Estimates for ideal, clean interfaces

Cmcm ZrSi(010) on Pm-3m CoGa(110); ML-predicted r²SCAN+rVV10; interface separation energy: 2.9 J m⁻²
Fm-3m ZrB12(100) on P21/m HfSe3(101); ML-predicted r²SCAN+rVV10 (remark: this method failed a lab check: work of separation); interface separation energy: 1.3 J m⁻²
Pna21 MgSiN2(120) on P63mc GaN(10-10); ML-predicted r²SCAN+rVV10; interface separation energy: 4 J m⁻²
TiC(100)/VNi3(001) interface; ML-predicted r²SCAN+rVV10; interface separation energy: 4.1 J m⁻²
Yb(100)/Bi2SiO5(100) interface; ML-predicted r²SCAN+rVV10 (remark: this method failed a lab check: work of separation); interface separation energy: 2.7 J m⁻²
Pm-3m HoMg(110) on C2/c BiVO4(010); ML-predicted r²SCAN+rVV10 (remark: this method failed a lab check: work of separation); interface separation energy: 3.3 J m⁻²
Cu2S(100)/CuInS2(110) interface; ML-predicted r²SCAN+rVV10; interface separation energy: 0.7 J m⁻²
C2/m Sr2Ru3O10(100) on Fm-3m TiC(100); ML-predicted r²SCAN+rVV10; interface separation energy: 1 J m⁻²
P63/mmc Lu(10-11) on P21/c LaVO4(010); ML-predicted r²SCAN+rVV10 (remark: this method failed a lab check: work of separation); interface separation energy: 2.6 J m⁻²
I4/mmm In(110) on Pnma ScAlO3(100); ML-predicted r²SCAN+rVV10 (remark: this method failed a lab check: work of separation); interface separation energy: 0.9 J m⁻²
ThNi2(0001)/monoclinic MoO2(010) interface; ML-predicted r²SCAN+rVV10; interface separation energy: 2.6 J m⁻²
ilmenite-type ZnTiO3(0001)/La(001) interface; ML-predicted r²SCAN+rVV10 (remark: this method failed a lab check: a work of adhesion's change between two substrates); work of interfacial separation per unit area: 2.2 J m⁻²
YGe3(010)/Pt(111) interface; ML-predicted r²SCAN+rVV10; interface separation energy: 4 J m⁻²
Pm-3m ScPt3(110) on Pnma K2SO4(100); ML-predicted r²SCAN+rVV10 (remark: this method failed a lab check: work of separation); interface separation energy: 0.7 J m⁻²
ScSb(100)/Ti3B4(001) interface; ML-predicted r²SCAN+rVV10; interface separation energy: 1.8 J m⁻²
Cu(111)/LuRh2(110) interface; ML-predicted r²SCAN+rVV10; interface separation energy: 3.3 J m⁻²